Machine-learning estimates, not calculations

With estimated r2SCAN+rVV10, we obtain for CoSi2(111) (Fm-3m) deposited on SrIn2O4(101) (Pnma) (remark: this method failed a lab check: work of separation) an interfacial work of separation of 1.62 J/m^2. Calculations on CoSn(10-10) (P6/mmm) deposited on CoAl(110) (Pm-3m) with estimated r2SCAN+rVV10 yield an interfacial work of separation of 3.11 J/m^2. With estimated r2SCAN+rVV10, we obtain for LaGa2(0001) (P6/mmm) deposited on InN(0001)A (P6_3mc) (remark: this method failed a lab check: work of separation) an interfacial work of separation of 2.77 J/m^2. With estimated r2SCAN+rVV10, we obtain for CuZn(110) on TiN(001) (rock salt structure) (remark: this method has passed no lab check, and failed one on pairs that react) an interfacial work of separation of 1.65 J/m^2. Calculations on Pd3S(110) (Cmcm) deposited on IrO2(110) (P4_2/mnm) with estimated r2SCAN+rVV10 yield an interfacial work of separation of 2.22 J/m^2. Calculations on Co(100) (Fm-3m) deposited on Rh2P(100) (Fm-3m) with estimated r2SCAN+rVV10 yield an interfacial work of separation of 4.42 J/m^2. Calculations on Co2MnGa(100) (Fm-3m) deposited on Hf3AlN(001) (Cmcm) with estimated r2SCAN+rVV10 yield an interfacial work of separation of 4.42 J/m^2. Calculations on YAg(100) (Pm-3m) deposited on BP(100) (F-43m) with estimated r2SCAN+rVV10 (remark: this method failed a lab check: work of separation) yield an interfacial work of separation of 3.29 J/m^2.